Learned estimates of DFT results for materials that may not exist (not first-principles results):

Within ML-r²SCAN, a (130)-oriented orthorhombic MoW surface [Cmmm] is found to have a surface energy of 3.56 J/m². Within ML-r²SCAN, a (001)-oriented surface of dyscrasite (Ag3Sb) [Pmm2] is found to have a surface energy of 0.53 J/m². a (100)-oriented monoclinic Sc3Li2NaS6 surface [C2/m] was studied in ML-r²SCAN+rVV10, where its surface energy equals 0.63 J/m². Within ML-r²SCAN+U, the (130) surface of U3O8 [Cmmm] is found to have a surface energy of 0.78 J/m².